Approximate values: calculated results with some random noise added.

For a system consisting of monolayer SnO on ZrN(100), the approximate r2SCAN+rVV10 ideal work of separation (unrelaxed) is 0.51 J m⁻².
Modelling W3Tl on amorphous HfO2 (remark: a learned potential made the glass) with approximate r²SCAN, one finds that the work of separation W_sep without relaxation is about 1.22 J m⁻².
Result for crystalline W3Ru on amorphous ZrO2 with 2 O/nm² between them (remark: a learned potential made the glass), approximate r²SCAN level, work of separation W_sep without relaxation: 4.1 J m⁻².
Evaluating the ideal work of separation (unrelaxed) for Ti(0001)/Sb₂Te₃ monolayer (remark: the sheet didn't stay whole) with approximate r2SCAN+rVV10 gives 4.42 J m⁻².
For Ni(111)/ZrS₂ monolayer, we find the approximate r2SCAN+rVV10 ideal work of separation (unrelaxed) to be 0.8 J m⁻².
With approximate r²SCAN, the work of separation W_sep without relaxation for crystalline HfV on amorphous ZrO2 with 4.5 O/nm² between them (remark: a learned potential made the glass) is 3.53 J m⁻².
The ideal work of separation (unrelaxed) that approximate r2SCAN+rVV10 assigns to WSi₂(110)/MoSe₂ monolayer is about 0.82 J m⁻².
The short answer is that the approximate r²SCAN work of separation W_sep without relaxation for ZrO₂ with a crystalline Nb₃MoN₄ overlayer, with 7 interfacial O atoms per nm² (remark: a learned potential made the glass) is 3.99 J m⁻².
For the work of separation W_sep without relaxation of crystalline Ti3AlC4 on amorphous ZrO2 with 4.5 O/nm² between them (remark: a learned potential made the glass), approximate r²SCAN yields 4.26 J m⁻².
